Estimates, from a fitted model

The ML-estimated highest phonon frequency of H8C9Cl2O3 is roughly 3656 cm⁻¹.